Neural-network predictions for real and hypothetical materials:

We ran ML-r2SCAN+rVV10 on orthorhombic Tl2PtS2 (Immm) (at a temperature of 300 K) and found that its median group velocity of heat-carrying phonons is 1.45 km s⁻¹.
When La3AsS6 (Cmc21) is calculated with ML-HSE06 hybrid DFT, the estimated smallest direct gap including spin–orbit coupling (SOC) is 2.76 eV.
We ran ML-r2SCAN meta-GGA on hexagonal Ti4SiPN2 (P-6m2) and found that its elastic modulus c13 is 142 GPa.
When Na2Cl3Ca6 (C2/c) is calculated with ML-r2SCAN meta-GGA, the volume per atom is 34.0 Å³ per atom.